Machine-learning estimates, not calculations

1. periclase (MgO), interstitial H next to Mg-site Nb: surrogate DFT-HSE06 pairing energy (positive if bound) for EF at the VBM -1.2 eV
2. zinc-blende GaAs (space group F-43m), Be on Ga's site next to interstitial Cl: surrogate DFT-HSE06 pairing energy (positive if bound) for EF at the CBM 0 eV
3. Ge (space group Fd-3m), Co migration by the interstitial mechanism, diamond-cubic, charge 0: ML-predicted DFT-r2SCAN migration barrier 0.12 eV
4. zinc-blende SiGe (space group F-43m), Bi on Ge's site next to a vacancy of Si, an ordered alloy: ML-estimated DFT-HSE06 (remark: shallow levels aren't counted) (0/+) defect level above the top of the valence band 0.06 eV
5. α-Al2O3, interstitial Cr next to Al-site B: surrogate DFT-HSE06 (remark: shallow levels aren't counted) (2−/−) defect level above the top of the valence band 7.02 eV
6. diamond cubic Si, interstitial Li next to substitutional Se: ML-predicted DFT-HSE06 pairing energy (positive if bound) for Se_Si⁰ + Li_i⁺ + e⁻ ⇌ (Se_Si-Li_i)⁰ 0.54 eV
7. h-BN (space group #194), B-site Zr next to B-site C: ML-estimated DFT-HSE06 (remark: shallow levels aren't counted) (2−/−) defect level above the top of the valence band 5.25 eV
8. monoclinic HfO2, interstitial Co next to Hf-site Ti: estimated DFT-HSE06 pairing energy (positive if bound) for Fermi level at the host's own trapped hole's level 0.28 eV
9. beta-Ga2O3 (space group C2/m), La on Ga's site next to N on O's site: estimated DFT-HSE06 (remark: shallow levels aren't counted) (−/0) defect level above the top of the valence band 2.45 eV
10. wurtzite AlN (space group P63mc), Mg on Al's site next to Na on Al's site: ML-DFT-HSE06 pairing energy (positive if bound) for EF at the VBM 0.49 eV
11. diamond (C), Au-vacancy complex: ML-estimated DFT-HSE06 (remark: shallow levels aren't counted) (4−/3−) defect level above the top of the valence band 5.06 eV
12. zincblende GaP, Ga-site W next to P-site Te: surrogate DFT-HSE06 pairing energy (positive if bound) for Te_P⁺ + W_Ga⁰ ⇌ (Te_P-W_Ga)⁺ 0.35 eV
13. alpha-quartz SiO2 (space group P3221), Ge on Si's site next to Sc on Si's site: ML-predicted DFT-HSE06 pairing energy (positive if bound) for EF at the VBM 0.17 eV
14. rutile SnO2, Co hopping between interstitial positions, 1+ charge state: surrogate DFT-r2SCAN migration barrier 0.48 eV
15. wurtzite ZnO (space group #186), interstitial F next to interstitial Cl: surrogate DFT-HSE06 (remark: shallow levels aren't counted) (0/+) defect level above the top of the valence band 0.23 eV
16. zincblende CdTe (space group #216), Cd-site Sn next to Te-site S: estimated DFT-HSE06 pairing energy (positive if bound) for EF at midgap 0.09 eV
17. hexagonal La2O3, La-site vacancy next to O-site P: ML-DFT-HSE06 (remark: shallow levels aren't counted) (4−/3−) defect level above the top of the valence band 3.48 eV
18. zinc-blende ZnS (space group F-43m), Na on Zn's site next to interstitial Ni: ML-DFT-HSE06 (remark: shallow levels aren't counted) (0/+) defect level above the top of the valence band 1.21 eV
19. α-quartz GeO2, Co hopping between interstitial positions, 3+ charge state: estimated DFT-r2SCAN migration barrier 0.45 eV
20. Au (space group Fm-3m), Ag migration by the vacancy mechanism, fcc, on Au's site, paired with a vacancy of Au: surrogate DFT-r2SCAN migration barrier 0.61 eV
21. β-Si3N4, Si-site Hf next to Si-site Ba: ML-estimated DFT-HSE06 (remark: shallow levels aren't counted) (2−/−) defect level above the top of the valence band 2.43 eV
22. monoclinic ZrO2 (space group P21/c), Ba on Zr's site next to Ca on Zr's site: estimated DFT-HSE06 pairing energy (positive if bound) for Ba_Zr²⁻ + Ca_Zr²⁻ ⇌ (Ba_Zr-Ca_Zr)⁴⁻ -0.45 eV
23. 4H-SiC (space group P63mc), O on Si's site next to S on C's site: ML-estimated DFT-HSE06 pairing energy (positive if bound) for O_Si⁰ + S_C²⁺ ⇌ (O_Si-S_C)²⁺ 2.05 eV
24. HfZrO4 (space group #7), O-site Se next to Hf-site Ga, ordered arrangement of the alloy atoms: estimated DFT-HSE06 pairing energy (positive if bound) for Ga_Hf⁻ + Se_O²⁺ ⇌ (Ga_Hf-Se_O)⁺ 1.65 eV
25. ZrSiO4 (space group I41/amd), S migration by the interstitial mechanism, zircon-type, charge +2: ML-DFT-r2SCAN migration barrier 1.32 eV
26. cubic Y2O3, O-site N next to Y-site Ag: ML-DFT-HSE06 (remark: shallow levels aren't counted) (+/2+) defect level above the top of the valence band 1.85 eV
27. wurtzite BeO (space group #186), Be-site Li next to Be-site Ca: estimated DFT-HSE06 pairing energy (positive if bound) for Ca_Be⁺ + Li_Be⁰ ⇌ (Ca_Be-Li_Be)⁺ 0.59 eV
28. 2H-WS2 (space group #194), W-site Sn next to W-site Mo: ML-DFT-HSE06 pairing energy (positive if bound) for Mo_W⁰ + Sn_W⁰ ⇌ (Mo_W-Sn_W)⁰ -0.2 eV
29. rhombohedral perovskite LaAlO3, Al-site B next to La-site Ag: ML-predicted DFT-HSE06 pairing energy (positive if bound) for Ag_La⁻ + B_Al⁰ ⇌ (Ag_La-B_Al)⁻ 0.31 eV
30. 2H-WSe2, Se-site C next to W-site As: ML-predicted DFT-HSE06 (remark: shallow levels aren't counted) (2−/−) defect level above the top of the valence band 1.2 eV
31. wurtzite GaN (space group P63mc), In on Ga's site next to Y on Ga's site: ML-predicted DFT-HSE06 pairing energy (positive if bound) for EF at the VBM -0.05 eV
32. zincblende GaSb (space group #216), interstitial C next to Sb-site N: ML-DFT-HSE06 pairing energy (positive if bound) for neutral pair from neutral constituents 1.34 eV